Output of a DFT surrogate for possibly hypothetical materials:

| Crystal | Functional | Remark | Result |
|---|---|---|---|
| amorphous Si24.2Ti13O39.6N23.2 | ML-HSE06 hybrid DFT | a learned potential made the glass | predicted gap with tail states 2.95 eV |
| amorphous Si-Sc-Ti-O (cation ratio Si:Sc:Ti = 80:15:5) | ML-r2SCAN meta-GGA | a learned potential made the glass | predicted gap with tail states 3.81 eV |
| amorphous Ge-Te-Se-S (26 at.% Te, 23 at.% Se and 8 at.% S, balance Ge) | ML-HSE06 hybrid DFT | a learned potential made the glass | predicted E_g (without band tails) 1.58 eV |
| amorphous Se-Te-Ga-Ge (23 at.% Te, 20 at.% Ga and 16 at.% Ge, balance Se) | ML-r2SCAN+D3 | a learned potential made the glass | predicted E_g (without band tails) 1.38 eV |
| amorphous Al63Si34Sr3 oxide | ML-r2SCAN meta-GGA | a learned potential made the glass | predicted gap with tail states 4.38 eV |
| amorphous Al64Si36 oxynitride with 28% N | ML-r2SCAN meta-GGA | a learned potential made the glass | predicted gap with tail states 3.41 eV |
| amorphous Al-Si-Ti-O (cation ratio Al:Si:Ti = 81:14:5) | ML-r2SCAN meta-GGA | a learned potential made the glass | predicted gap with tail states 3.28 eV |
| amorphous Sb71Al29 oxide | ML-r2SCAN meta-GGA | a learned potential made the glass | predicted gap with tail states 2.57 eV |
| amorphous Si37Al32La31 oxide | ML-r2SCAN meta-GGA | a learned potential made the glass | predicted gap with tail states 4.40 eV |
| amorphous As38Sr35Ta27 oxynitride with 40% N | ML-r2SCAN meta-GGA | a learned potential made the glass | predicted gap with tail states 2.67 eV |
| amorphous Si58Sc29Al7Y6 oxide | ML-r2SCAN meta-GGA | a learned potential made the glass | predicted gap with tail states 4.38 eV |
| amorphous Al-Sc-Ta-O (cation ratio Al:Sc:Ta = 39:36:25) | ML-HSE06 hybrid DFT | a learned potential made the glass | predicted gap with tail states 5.08 eV |
| amorphous Sb18Ga8As15Se59 | ML-r2SCAN+D3 | a learned potential made the glass | predicted E_g (without band tails) 1.57 eV |
| amorphous Ta63Si19Ti18 oxide | ML-HSE06 hybrid DFT | a learned potential made the glass | predicted gap with tail states 4.49 eV |
| amorphous Al54Si42Ti4 oxide | ML-HSE06 hybrid DFT | a learned potential made the glass | predicted gap with tail states 4.73 eV |
| amorphous Te-Ge-Si-Ga (13 at.% Ge, 8 at.% Si and 2 at.% Ga, balance Te) | ML-r2SCAN+D3 | a learned potential made the glass | predicted E_g (without band tails) 0.99 eV |
| amorphous Al35Ta35Si16La14 oxide | ML-HSE06 hybrid DFT | a learned potential made the glass | predicted gap with tail states 5.13 eV |
| amorphous Si-Al-Mg-O (cation ratio Si:Al:Mg = 45:36:19) | ML-r2SCAN meta-GGA | a learned potential made the glass | predicted gap with tail states 4.34 eV |
| amorphous Te-Ga-Ge-Se (33 at.% Ga, 18 at.% Ge and 14 at.% Se, balance Te) | ML-r2SCAN+D3 | a learned potential made the glass | predicted E_g (without band tails) 1.40 eV |
| amorphous S-Te-Ge-As (15 at.% Te, 12 at.% Ge and 7 at.% As, balance S) | ML-HSE06 hybrid DFT | a learned potential made the glass | predicted E_g (without band tails) 2.35 eV |
| amorphous As14Ga8Te78 | ML-r2SCAN+D3 | a learned potential made the glass | predicted E_g (without band tails) 0.90 eV |
| amorphous Te23.7Y12.7O57.9N5.7 | ML-HSE06 hybrid DFT | a learned potential made the glass | predicted gap with tail states 3.47 eV |
| amorphous Se-Ga-As-Sb (24 at.% Ga, 24 at.% As and 8 at.% Sb, balance Se) | ML-r2SCAN+D3 | a learned potential made the glass | predicted E_g (without band tails) 1.65 eV |
| amorphous Sb-As-S (22 at.% As and 22 at.% S, balance Sb) | ML-r2SCAN+D3 | a learned potential made the glass | predicted E_g (without band tails) 1.10 eV |
| amorphous Y47Si45Ta8 oxide | ML-r2SCAN meta-GGA | a learned potential made the glass | predicted gap with tail states 4.38 eV |
| amorphous Te-Ge-Se (32 at.% Ge and 8 at.% Se, balance Te) | ML-HSE06 hybrid DFT | a learned potential made the glass | predicted E_g (without band tails) 1.29 eV |
| amorphous Ta-Y-La-O (cation ratio Ta:Y:La = 63:22:15) | ML-HSE06 hybrid DFT | a learned potential made the glass | predicted gap with tail states 4.86 eV |
| amorphous Ti42Se33Ta25 oxynitride with 20% N | ML-r2SCAN meta-GGA | a learned potential made the glass | predicted gap with tail states 2.22 eV |
| amorphous As42Se58 | ML-r2SCAN+D3 | a learned potential made the glass | predicted E_g (without band tails) 1.68 eV |
| amorphous Te-As-Ga (35 at.% As and 15 at.% Ga, balance Te) | ML-HSE06 hybrid DFT | a learned potential made the glass | predicted E_g (without band tails) 1.42 eV |
| amorphous Sb29Ge17Si13Se35Te6 | ML-r2SCAN+D3 | a learned potential made the glass | predicted E_g (without band tails) 1.27 eV |
| amorphous Si21.6Sr16.3La2.9O50.4N8.9 | ML-HSE06 hybrid DFT | a learned potential made the glass | predicted gap with tail states 4.42 eV |